Machine-learning estimates, not calculations

crystal	symmetry	system	method	remark	result
MgO	-	P–K complex (P_Mg–Kᵢ)	estimated HSE06 hybrid DFT	shallow levels aren't counted	transition level ε(0/1−) measured down from the CBM 0.78 eV
ZnO	-	Hf–H complex (Hf_Zn–Hᵢ)	ML-HSE06 hybrid DFT	shallow levels aren't counted	transition level ε(3+/1+) measured down from the CBM 0.25 eV
Si2N2O	Cmc21	Al on Si's site next to Mo on Si's site	surrogate HSE06 hybrid DFT	shallow levels aren't counted	transition level ε(0/1−) measured down from the CBM 3.46 eV
monoclinic ZrO2	P21/c	Be on Zr's site next to Nb on Zr's site	surrogate HSE06 hybrid DFT	shallow levels aren't counted	transition level ε(2+/1+) measured down from the CBM 4.6 eV
Si	-	Pt–Co complex (Pt_Si–Coᵢ)	surrogate HSE06 hybrid DFT	shallow levels aren't counted	donor ionization energy (1+/0) 0.66 eV
monoclinic Ga₂O₃	-	Re–Cl complex (Re_Ga–Clᵢ)	estimated HSE06 hybrid DFT	shallow levels aren't counted	transition level ε(3+/2+) measured down from the CBM 2.26 eV
hexagonal La₂O₃	P3̄m1, trigonal	C–W complex (C_O–W_La)	surrogate HSE06 hybrid DFT	shallow levels aren't counted	transition level ε(3−/4−) measured down from the CBM 0.04 eV
3C-SiC	F-43m	Cl on Si's site next to interstitial Mn	ML-HSE06 hybrid DFT	shallow levels aren't counted	transition level ε(4+/3+) measured down from the CBM 2.22 eV
AlAs	-	Sr–Co complex (Sr_Al–Coᵢ)	ML-HSE06 hybrid DFT	shallow levels aren't counted	donor ionization energy (1+/0) 1.87 eV
tetragonal SrTiO3	I4/mcm	Fe on Ti's site next to a vacancy of Ti	estimated HSE06 hybrid DFT	shallow levels aren't counted	transition level ε(0/1−) measured down from the CBM 2.48 eV
anatase TiO₂	-	Ag–S complex (Ag_Ti–S_O)	estimated HSE06 hybrid DFT	shallow levels aren't counted	transition level ε(5+/3+) measured down from the CBM 2.09 eV